A machine-learned model estimated all of the following values to approximate the stated functional; they are not calculations or measurements. Some random noise has been added.

If you need the association energy (neutral defects, positive = bound) for interstitial Zr next to substitutional Fe in diamond cubic Si (Fd3̄m, #227), ML-HSE06 gives 2.0 eV.
In the ML-HSE06 description of a pair made of Ti in an interstitial position and Co in an interstitial position (Ti$_{\mathrm{i}}$–Co$_{\mathrm{i}}$) in silicon, the binding energy (positive if they attract) (between neutral defects) is 1.4 eV.
For the total binding energy (fully separated minus clustered, neutral charge states throughout) for a dopant-vacancy complex of composition Se2Sb2V in Ge, the ML-HSE06 value is about 7.31 eV.
With the ML-HSE06 functional, the complex binding energy (positive if bound) for neutral pair from neutral constituents for substitutional Bi next to an O interstitial defect in Si-I works out to about 0.0 eV.
Our ML-HSE06 estimate of the pair binding energy (neutral defects, energy cost of separating the pair) for an arsenic–carbon defect pair (As$_{Si}$–C$_{Ge}$) in zincblende SiGe (compositionally ordered alloy) is -0.1 eV.
For reference, the ML-HSE06 binding energy (isolated defects minus complex) for neutral pair from neutral constituents for a hafnium–oxygen defect pair (Hfᵢ–Oᵢ) in diamond cubic elemental silicon is about 0.7 eV.
The ML-HSE06 data give the binding energy (positive if they attract) (between neutral defects) for Nb on Si's site next to O on Si's site in diamond cubic Si (Fd-3m) as 2.0 eV.
Based on ML-HSE06, the sequential binding energy (energy with which the preformed neutral cluster holds one further neutral interstitial) for the defect in germanium made by adding one vanadium atom in an interstitial position to a complex of one vacancy and four Be on adjoining lattice sites is estimated at 2.59 eV.
For the total binding energy (neutral cluster relative to all its separate neutral parts, positive if bound) for a complex of one vacancy and three In and one Zn on adjoining lattice sites in elemental silicon-I, the ML-HSE06 value is 7.2 eV.
In the case of the manganese–yttrium complex (MnSi–YSi) in zinc-blende Si0.5Ge0.5 (F-43m, compositionally ordered alloy), the Eb for neutral pair from neutral constituents (energy released on pairing) from ML-HSE06 is 0.65 eV.
For reference, the ML-HSE06 interstitial-to-cluster binding energy for a single oxygen interstitial held at the S4V cluster in Si (remark: all defects neutral) is 0.9 eV.
